The (111) surface of SrMgSi [Pnma] was studied in ML-r2SCAN, where its surface energy equals 0.8 J/m2.
Sr8TiSn7N16 [P1] was studied in ML-r2SCAN, where its static dielectric constant equals 17.
BaRhAs2 [C2/m] was studied in ML-r2SCAN, where its shear modulus equals 32 GPa.
Within ML-r2SCAN, amorphous La35Y33As32 oxide (remark: a learned potential made the glass) is found to have a formation energy of -3.1 eV/atom.
The (210) surface of Cs2LuY5Te10 [Pm] was studied in ML-r2SCAN, where its surface energy equals 0.4 J/m2.
Within ML-r2SCAN, the nickel zinc arsenide NiZnAs [P-43m, #215] is found to have an estimated band gap of 0.0 eV.
VNi2Pt4 intermetallic [Immm, #71] was studied in ML-r2SCAN, where its shear modulus equals 105 GPa.
Within ML-r²SCAN+D3, glassy Se0.78Sb0.09Ga0.07As0.06 (remark: a learned potential made the glass) is found to have a formation energy of -0.1 eV/atom.
Within ML-r²SCAN+rVV10, amorphous Al42La39Ta19 oxide (remark: a learned potential made the glass) is found to have a Young's modulus of 98 GPa.
Within ML-HSE06, Ir on N's site in Ca4P6N12S [I-43m] (remark: further charges may be stable) is found to have a transition level above valence band (0/-1) of 3.2 eV.
NbAl2CrFe2 [Pmma] was studied in ML-r2SCAN, where its formation energy equals -0.1 eV/atom.
Within ML-r2SCAN, a (0 1 0)-oriented surface of cesium sodium titanium oxide CsNa3TiO4 [P-1, #2] is found to have a surface energy of 0.4 J/m2.
A (1 0 0)-oriented surface of cobalt gold germanide Co6AuGe [P4/mmm, #123] was studied in ML-r2SCAN, where its surface energy equals 1.7 J/m2.
Within ML-r²SCAN+rVV10, a stack of two La2N monolayers (remark: this method failed a lab check) is found to have a work of separation of 0.40 J/m².
the crystalline Zr3PtC4/amorphous ZrO2 interface was studied in ML-r2SCAN (remark: a learned potential made the glass), where its unrelaxed work of separation equals 2.2 J/m².
Within ML-r²SCAN+rVV10 with HSE06 band edges, BaS(100) covered by cubic C(111) is found to have a valence offset (film less substrate) of 0.5 eV.
Within ML-r2SCAN, Cu6ZrWS8 [F-43m] is found to have an electronic permittivity by r2SCAN of 6.0.
Within ML-r2SCAN, the (Th_Y + Y_Th) defect complex in yttrium thorium arsenide Y4ThAs5 [Immm, #71] (charge: 0) is found to have an energy to exchange two nearby atoms of 0.0 eV.
monolayer GaTe on PdTe2 was studied in ML-r²SCAN+rVV10, where its unrelaxed work of separation equals 0.3 J/m².
Within ML-r2SCAN, a (11-23)-oriented surface of Mg2S3Cu [R-3m, #166] is found to have a surface energy of 0.5 J/m2.
Within ML-r²SCAN+rVV10, glassy Te0.58Se0.27Ge0.15 (remark: a learned potential made the glass) is found to have a Young's modulus of 18 GPa.
the lithium copper germanide LiCuGe [F222, #22] was studied in ML-r2SCAN, where its formation energy equals -0.2 eV/atom.
Within ML-HSE06, SrHPO4 (strontium hydrogen phosphate) [P1, #1] is found to have an electronic permittivity of 2.5.
A (1 1 0)-oriented surface of tantalum cobalt germanide Ta4CoGe [P4/mcc, #124] was studied in ML-r2SCAN, where its surface energy equals 2.7 J/m2.
Within ML-r2SCAN, the cobalt ruthenium zinc nitride Co2RuZnN [P4/mmm, #123] is found to have an estimated band gap of 0.0 eV.
A (1 3 1)-oriented surface of MgIr5 intermetallic [Cmmm, #65] was studied in ML-RPBE, where its adsorption energy of CO by RPBE equals -2.1 eV.
the PtTe/1L MoSi2N4 contact was studied in ML-r²SCAN+rVV10 with HSE06 band edges (remark: this method failed a lab check), where its electron barrier equals 1.1 eV.
Within ML-r2SCAN, the calcium lanthanum ruthenium oxide Ca2LaRuO6 [P-1, #2] is found to have a shear modulus of 58 GPa.
Within ML-r²SCAN+rVV10, the francium indium arsenide Fr6InAs3 [P2_1/m, #11] is found to have an estimated band gap of 0.4 eV.
Within ML-r²SCAN+U and HSE06, BVP2O8 [P-1, #2] is found to have an electronic permittivity of 2.9.
glassy Mg0.94N0.06 (density 2.943 g/cm³) was studied in ML-r²SCAN+rVV10 (remark: a learned potential made the glass), where its Young's modulus equals 86 GPa.
HfBa2TeH2O8 [F-43m, #216] was studied in ML-r²SCAN and HSE06, where its static dielectric constant equals 15.